ML estimates for real and hypothetical materials (not simulated directly)

[ML-r²SCAN+U] rhombohedral KCr(CO3)2 (R-3): average electron effective mass = 4 m₀
[ML-r²SCAN+rVV10] Rb2LaCeSe4 (P2/m): average electron effective mass = 13 m₀
[ML-r²SCAN+rVV10] orthorhombic RbLaHgSe3 (Cmcm): average electron effective mass = 0.3 m₀
[ML-HSE06 with spin-orbit coupling where it matters, over all directions] rhombohedral LaVO3 (R-3c): average electron effective mass = 1.9 m₀
[ML-r²SCAN+U] rhombohedral Pb3FeP6Te2O24 (R3): average electron effective mass = 8 m₀
[ML-r²SCAN+rVV10] monoclinic MoHg4S2Cl5 (P21): average electron effective mass = 0.9 m₀
[ML-r²SCAN+rVV10] Nb2OTe4F10 (Pna21): average electron effective mass = 4 m₀
[ML-r²SCAN] K3AlF6 (I4/m): average electron effective mass = 0.6 m₀
[ML-r²SCAN+rVV10] triclinic PbC15N3O5F17 (P-1): average electron effective mass = 8 m₀
[ML-r²SCAN+U] triclinic MgVO(PO4) (P-1): average electron effective mass = 5 m₀
[ML-r²SCAN] monoclinic TiAl2ZnInGa3N8 (Pc): average electron effective mass = 0.3 m₀
[ML-r²SCAN+rVV10] rhombohedral HgIn4P4S (R3m): average electron effective mass = 0.08 m₀